Output of a DFT surrogate for possibly hypothetical materials:

With ML-r2SCAN+rVV10, we obtain for a GeS(100)/YInO₃(101̄0) junction (remark: this method failed a lab check) a work of separation of 0.98 J/m².